At the ML-DFT-r2SCAN level, a Pt2Te3/GaN(000-1) Schottky contact shows an interface energy per unit area of 1.61 J/m2.
At the ML-r2SCAN on a learned potential's paths level, zinc hopping between interstitial positions in ordered ZnSe0.25Te0.75 (space group #215) (ion charge: 2, path: the easiest) shows a barrier height for migration of 0.49 eV.